Properties predicted by machine learning for possibly hypothetical materials:

## Li3Ag4Cd6In7Se20 (No. 82)
ML-r2SCAN+rVV10 results
modulus of rigidity (G): 14 GPa

## Ba2YWO6 (No. 19)
ML-r2SCAN+U results
modulus of rigidity (G): 62 GPa

## PbMgBaO4 (Imma)
ML-r2SCAN+rVV10 results
modulus of rigidity (G): 39 GPa

## Cr6Fe5B9 (No. 25)
ML-r2SCAN meta-GGA results
modulus of rigidity (G): 194 GPa

## ZnNP (No. 33)
ML-r2SCAN meta-GGA results
modulus of rigidity (G): 71 GPa

## Sc13Zn3Ga6Fe6 (Cmc21)
ML-r2SCAN meta-GGA results
modulus of rigidity (G): 44 GPa

## TiTaGaC (No. 186)
ML-r2SCAN meta-GGA results
modulus of rigidity (G): 126 GPa

## Ba2SbAsRh2 (No. 164)
ML-r2SCAN meta-GGA results
modulus of rigidity (G): 26 GPa